Estimates, from a fitted model

Columns: ML-estimated phonon thermal conductivity [W/(m K)]; ML-estimated thermal conductivity κ [W/(m K)]; ML-estimated Debye temperature [kelvins]; ML-estimated formation enthalpy [eV/atom]; ML-estimated shear modulus μ [GPa]
TeCd4Se2O is 1.84, 1.49, 170, -0.74, 14.8
Cd0.2Ga0.8Sb0.82Te0.18 is 5.8, 4.72, 240, -0.25, 27.9
Mn5Ga3 (P63/mcm, hexagonal) is 4.73, 8.0, 390, -0.18, 58
BaCo0.3Ni1.7As2 is 3.06, 12.3, 250, -0.70, 33.0
BaSnAs2 is 1.68, 1.67, 210, -0.71, 21.0
BaAlP is 3.05, 3.44, 320, -0.92, 31.7
Pb0.6Sn0.4S (Pnma, orthorhombic) is 0.69, 0.53, 200, -0.52, 22.2
Sr3LaSb3 is 1.16, 1.04, 210, -1.23, 24.0
MgZr(NiAs)2 is 4.02, 2.57, 360, -0.77, 58
SbHfTe is 3.93, 7.7, 260, -0.76, 51
NbAlAu2 is 3.07, 19.4, 180, -0.34, 35.5
Tm0.92Dy0.08Al2 is 4.68, 16.5, 380, -0.51, 59
YbBe1.7Cd0.3Bi2 (P-3m1, trigonal) is 3.45, 2.81, 190, -0.30, 27.4
InAl2N3 is 49.7, 20.2, 640, -1.09, 98
Ca2YbSb2 is 1.96, 1.79, 220, -1.20, 26.1
RuGa0.2Sb2Te0.8 is 1.37, 1.91, 250, -0.30, 42.4